Estimated by a model fitted to DFT

ML-estimated HSE06 hybrid DFT predicts that P on Hf's site next to a vacancy of O in HfO2 in Pca21 (remark: shallow levels aren't counted) has a (-3/-5) transition level above the valence band of 5.38 eV. ML-HSE06 hybrid DFT predicts that the O_i–Mo_Ca center in fluorite CaF2 has a complex binding energy (positive if bound) for Mo_Ca^+2 + O_i^0 → (Mo_Ca–O_i)^+2 of 0.18 eV.